# Output of a DFT surrogate (not first-principles results)

Compound	Method	Free energy change per solute atom on segregation from the bulk to grain boundaries [eV]
magnesium in copper at 900 K	ML-r²SCAN	-0.44
Mn in Pt at 500 K	ML-r²SCAN	0.09
lead in iridium at 850 K	ML-r²SCAN	-1.28
K in Co at 800 K	ML-r²SCAN	-1.85
zinc in nickel at 450 K	ML-r²SCAN	-0.18
N in Al at 800 K	ML-r²SCAN	-0.32
tellurium in nickel at 500 K	ML-r²SCAN	-0.94
potassium in silver at 450 K	ML-r²SCAN	-0.88